Estimated by a model fitted to DFT

According to estimated r2SCAN+rVV10, orthorhombic NiSi(011) deposited on cubic TmAu(100) has a work of separation (WoS) of 3.4 J/m².
According to estimated r2SCAN+rVV10, Pd(001) on TiN(110) (rock salt structure) (remark: this method has passed no lab check, and failed one on pairs that react) has an interfacial cleavage energy of 3.5 J/m².
At the estimated r2SCAN+rVV10 level, orthorhombic BaMgF₄(010) deposited on cubic InP(110) shows a work of separation (WoS) of 0.7 J/m².
At the estimated r2SCAN+rVV10 level, R3m NiS(11-20) on Pm-3m Sc3InN(111) shows a work of separation (WoS) of 3.6 J/m².
According to estimated r2SCAN+rVV10, rhombohedral PtTe(0001) deposited on cubic ZnSe(110) (remark: this method failed a lab check: work of separation) has a work of separation (WoS) of 0.3 J/m².
At the estimated r2SCAN+rVV10 level, Au(001) on LaGaO3(010) (orthorhombic perovskite structure) (remark: this method failed a lab check: a work of adhesion's change between two substrates) shows an interfacial cleavage energy of 1.5 J/m².
At the estimated r2SCAN+rVV10 level, cubic Sc₃InN(110) deposited on cubic LuMg(100) shows a work of separation (WoS) of 2.2 J/m².
According to estimated r2SCAN+rVV10, cubic TbHg(110) deposited on hexagonal GaN(112̄0) (remark: this method failed a lab check: work of separation) has a work of separation (WoS) of 2.1 J/m².
According to estimated r2SCAN+rVV10, hexagonal LaSeF(101̄2) deposited on SiC(100) (F4̄3m) has a work of separation (WoS) of 2.2 J/m².
At the estimated r2SCAN+rVV10 level, spinel ZnCr₂O₄(100) deposited on cubic CsBr(100) shows a work of separation (WoS) of 0.9 J/m².
At the estimated r2SCAN+rVV10 level, I4/mmm In(110) on Pm-3m SmRh(111) shows a work of separation (WoS) of 2.6 J/m².
At the estimated r2SCAN+rVV10 level, hexagonal Tb(101̄0) deposited on 413 MAX phase AlTi₄N₃(0001) shows a work of separation (WoS) of 2.9 J/m².
According to estimated r2SCAN+rVV10, P21/m TaS3(10-2) on I4/mcm Hf2Si(001) has a work of separation (WoS) of 3 J/m².
According to estimated r2SCAN+rVV10, wurtzite-derived Zn₂PN₃(100) deposited on rhombohedral NaNO₃(101̄1) has a work of separation (WoS) of 0.6 J/m².
According to estimated r2SCAN+rVV10, Fm-3m LaTe(100) on P4/mmm Ba2Nb5O9(001) has a work of separation (WoS) of 1.2 J/m².
At the estimated r2SCAN+rVV10 level, TiN(001) on TiSi-ended Ti5Si3(10−11) (Mn5Si3 structure) (remark: this method has passed no lab check, and failed one on pairs that react) shows an interfacial cleavage energy of 1.8 J/m².